Estimated by a model fitted to DFT

Compound; Symmetry; Case; Method; Remark; Result
BN; F-43m; Cd on B's site next to Si on B's site; ML-estimated HSE06; shallow levels aren't counted; transition level above valence band (+1/0) 0.61 eV
monoclinic gallium oxide; -; Mn–F defect pair (Mn_i–F_O); estimated HSE06; -; binding energy (positive if they attract) (F_O(+1) + Mn_i(0) → F_O–Mn_i(+1)) 0.08 eV
hafnium oxide (HfO2); P21/c; Sr_i migration, monoclinic, q = +2; estimated r2SCAN; -; migration barrier 2.36 eV
zinc blende gallium phosphide; F-43m; Cl–N defect pair (Cl_i–N_P); estimated HSE06; -; binding energy (positive if they attract) (N_P(0) + Cl_i(0) → N_P–Cl_i(0)) 0.65 eV
sapphire (alumina); -; C–Na defect pair (C_i–Na_Al); surrogate HSE06; shallow levels aren't counted; transition level above valence band (-2/-3) 6.15 eV
wurtzite zinc oxide; -; Na–Be defect pair (NaZn–BeZn); ML-estimated HSE06; shallow levels aren't counted; transition level above valence band (0/-1) 0.81 eV
fluorite CeO2; -; Fe substituting for Ce next to Mg substituting for Ce; surrogate HSE06; shallow levels aren't counted; transition level above valence band (+2/+1) 0.62 eV
A-lanthanum oxide; -; N–Ca defect pair (NO–CaLa); ML-predicted HSE06; -; binding energy (positive if they attract) (Ca_La(0) + N_O(+5) → Ca_La–N_O(+5)) 1.32 eV
cadmium telluride (CdTe); F-43m; Sn_i migration, zinc-blende, q = +2; surrogate r2SCAN; -; migration barrier 0.93 eV
beta-Si3N4; P63/m; vacancy of Si next to interstitial Fe; surrogate HSE06; -; binding energy (positive if they attract) (v_Si(-3) + Fe_i(0) → v_Si–Fe_i(-3)) 4.06 eV
tungstenite (tungsten disulfide); P63/mmc; Mo–Li defect pair (MoW–LiW); ML-estimated HSE06; shallow levels aren't counted; transition level above valence band (-2/-3) 1.11 eV
titanium dioxide (TiO2); P42/mnm; W_i migration, rutile, q = +3; ML-predicted r2SCAN; -; migration barrier 1.82 eV
cubic aluminum arsenide; -; N–Ca defect pair (NAs–CaAl); ML-HSE06; shallow levels aren't counted; transition level above valence band (0/-1) 0.27 eV
m-zirconia; -; Nb–Be defect pair (NbZr–BeZr); ML-predicted HSE06; shallow levels aren't counted; transition level above valence band (-1/-2) 4.26 eV
wurtzite GaN; P63mc; Sn on Ga's site next to interstitial F; ML-HSE06; -; binding energy (positive if they attract) (Fermi level at the conduction band's bottom) 0.62 eV
IGZO (InGaZnO4); P2/m; P–Lu defect pair (PIn–LuGa), chemically ordered alloy; ML-estimated HSE06; -; binding energy (positive if they attract) (between neutral defects) 0.4 eV